La2SnGa [Amm2]
functional: ML-DFT (r2SCAN)
interband part of Im ε(ω) at a photon energy of 0.5 eV: 20.9

BiAlSbO6 [P-31c]
functional: ML-DFT (r2SCAN)
interband part of Im ε(ω) at a photon energy of 0.5 eV: 1.76

Ba4Ga6IrRu [P6_3/mmc]
functional: ML-DFT (r2SCAN)
interband part of Im ε(ω) at a photon energy of 0.5 eV: 41.2

ZrPd2Pt5 [Fmmm]
functional: ML-DFT (r2SCAN)
interband part of Im ε(ω) at a photon energy of 0.5 eV: 106